Surrogate-model predictions

Calculations on the nearest-neighbour configuration of one Pd atom in place of a host Si atom and one Cr atom in an interstitial position in silicon with ML-predicted HSE06 yield a pair binding energy (Pd_Si(0) + Cr_i(+1) → Pd_Si–Cr_i(+1)) of 0.86 eV. Calculations on Ga on Zr's site next to Se on O's site in HfZrO4 (Pc) (an ordered alloy) with ML-HSE06 yield a fixed-charge binding energy for Ga_Zr(-1) + Se_O(0) → Ga_Zr–Se_O(-1) of 1.01 eV. With ML-predicted HSE06, we obtain for a single Hf vacancy immediately neighbouring W at a site normally held by Hf in o-HfO2 (Pca21) a complex binding energy with E_F at the host's own trapped hole's level of 0.19 eV. Calculations on the nearest-neighbour pair of the Y_Zr substitutional defect and one Ag atom in place of a host Zr atom in m-ZrO2 with ML-HSE06 (remark: shallow levels aren't counted) yield a +1/0 ionization level above the VBM of 0.43 eV. With ML-predicted HSE06, we obtain for the 1NN complex of Lu at a site normally held by Al with the Ca_Al substitutional defect in θ-Al2O3 an association energy for Ca_Al(-1) + Lu_Al(0) → Ca_Al–Lu_Al(-1) of 0.03 eV. Calculations on the F interstitial directly beside a single Mn atom replacing Zr in zircon (ZrSiO4) with ML-predicted HSE06 yield a binding energy (attraction positive) for Mn_Zr(0) + F_i(0) → Mn_Zr–F_i(0) of 0.92 eV. With estimated HSE06, we obtain for one Cr atom in place of a host C atom immediately neighbouring As on the Si sublattice in 4H-SiC an energy lowering upon pairing, As_Si(+1) + Cr_C(-1) → As_Si–Cr_C(0) of 1.31 eV. Calculations on a single F atom replacing Te immediately neighbouring Na on the Cd sublattice in zinc-blende CdTe (F-43m) with estimated HSE06 yield an energy released by the reaction F_Te(+1) + Na_Cd(-1) → F_Te–Na_Cd(0) of 1.04 eV. With ML-predicted HSE06, we obtain for the Fe_Ge-Te_O complex in rutile GeO2 (P42/mnm) a binding energy of the complex formed via Fe_Ge(0) + Te_O(+1) → Fe_Ge–Te_O(+1) of 1.59 eV. With ML-estimated HSE06, we obtain for the nearest-neighbour pair of one Sn atom in place of a host Y atom and Si occupying one Y site in cubic Y2O3 (Ia-3) a stabilization energy of the pair in Si_Y(-1) + Sn_Y(-1) → Si_Y–Sn_Y(-2) of 0.55 eV. Calculations on C_i^+2 in Sc2O3 (Ia-3) (bixbyite) with ML-predicted HSE06 yield a kinetic barrier to long-range diffusion of 1.65 eV. Calculations on the O_N-Be_i pair in wurtzite GaN with estimated HSE06 yield a binding energy (Fermi level at the conduction band's bottom) of 0.04 eV. With ML-HSE06, we obtain for Mg at a site normally held by Sn and one S atom in place of a host O atom on neighbouring sites in alpha-SnO (P4/nmm) an energy lowering upon pairing, Mg_Sn(-2) + S_O(0) → Mg_Sn–S_O(-2) of 0.04 eV. With surrogate HSE06, we obtain for O on N's site next to Y on Al's site in 2H-AlN a E_B (neutral) of 0.92 eV. Calculations on the N_S-Si_Mo pair in bulk 2H-MoS2 with ML-predicted HSE06 yield a defect-pair binding energy for N_S(-1) + Si_Mo(-2) → N_S–Si_Mo(-3) of -0.83 eV. Calculations on Cl on Sb's site next to Sc on Ga's site in GaSb-I with ML-estimated HSE06 (remark: shallow levels aren't counted) yield a +1/0 charge-state transition energy above the VBM of 0.36 eV.